Values estimated by a neural network for real and hypothetical materials:

crystal & theory & remark & electron barrier from the first layer into the second [eV] \\
\hline
InAs$_{0.375}$P$_{0.625}$/Al$_{0.625}$Ga$_{0.375}$As heterostructure, strained to GaSb (110) & ML-HSE06 + spin-orbit coupling & this method failed a lab check & 0.40 \\
In$_{0.75}$Ga$_{0.25}$As/Al$_{0.625}$Ga$_{0.375}$As$_{0.5}$Sb$_{0.5}$ heterostructure, strained to AlSb (001) & ML-HSE06 + spin-orbit coupling & this method failed a lab check & 1.05 \\
MgSe$_{0.75}$Te$_{0.25}$/InP$_{0.875}$Sb$_{0.125}$ heterostructure, strained to ZnTe (001) & ML-HSE06 + spin-orbit coupling & this method failed a lab check & -1.02 \\
Al$_{0.25}$Ga$_{0.75}$As/AlAs heterostructure, strained to Al$_{0.25}$Ga$_{0.75}$As (001) & ML-HSE06 + spin-orbit coupling & this method failed a lab check & -0.09 \\
In$_{0.1875}$Al$_{0.625}$Ga$_{0.1875}$As$_{0.25}$Sb$_{0.75}$/InAs heterostructure, strained to GaSb (001) & ML-HSE06 + spin-orbit coupling & this method failed a lab check & -1.24 \\
In$_{0.4375}$Al$_{0.125}$Ga$_{0.4375}$P/AlAs$_{0.9375}$P$_{0.0625}$ heterostructure, strained to AlAs$_{0.4375}$Sb$_{0.5625}$ (001) & ML-HSE06 + spin-orbit coupling & this method failed a lab check & 0.02 \\
In$_{0.3125}$Ga$_{0.6875}$As$_{0.75}$Sb$_{0.25}$/In$_{0.1875}$Al$_{0.8125}$As$_{0.8125}$Sb$_{0.1875}$ heterostructure, strained to InP (001) & ML-HSE06 + spin-orbit coupling & this method failed a lab check & 0.72 \\
GaAs0.6875P0.3125/Al0.5625Ga0.4375As on GaAs(110) & ML-HSE06 + spin-orbit coupling & this method failed a lab check & 0.22 \\
Si$_{0.75}$Ge$_{0.125}$Sn$_{0.125}$/Ge heterostructure, strained to Si$_{0.25}$Ge$_{0.75}$ (110) & ML-HSE06 + spin-orbit coupling & this method failed a lab check & 0.27 \\
In$_{0.25}$Al$_{0.75}$P/In$_{0.5}$Al$_{0.3125}$Ga$_{0.1875}$P heterostructure, strained to Al$_{0.8125}$Ga$_{0.1875}$As (001) & ML-HSE06 + spin-orbit coupling & this method failed a lab check & 0.31 \\
AlAs/GaAs$_{0.25}$P$_{0.75}$ heterostructure, strained to AlAs (001) & ML-HSE06 + spin-orbit coupling & this method failed a lab check & 0.02 \\
Al$_{0.625}$Ga$_{0.375}$As/In$_{0.625}$Al$_{0.375}$As heterostructure, strained to AlAs (110) & ML-HSE06 + spin-orbit coupling & this method failed a lab check & -0.42 \\
GaP$_{0.125}$Sb$_{0.875}$/InAs$_{0.25}$P$_{0.75}$ heterostructure, strained to InP (110) & ML-HSE06 + spin-orbit coupling & this method failed a lab check & -0.49 \\
Si$_{0.0625}$Ge$_{0.9375}$/Ge$_{0.9375}$Sn$_{0.0625}$ heterostructure, strained to Ge (001) & ML-HSE06 + spin-orbit coupling & this method failed a lab check & -0.06 \\
InAs/Zn$_{0.625}$Cd$_{0.375}$Se heterostructure, strained to In$_{0.25}$Al$_{0.0625}$Ga$_{0.6875}$As (110) & ML-HSE06 + spin-orbit coupling & this method failed a lab check & 0.38 \\
In0.375Ga0.625As0.375Sb0.625/In0.3125Al0.6875As on In0.25Al0.75As(001) & ML-HSE06 + spin-orbit coupling & this method failed a lab check & 0.36 \\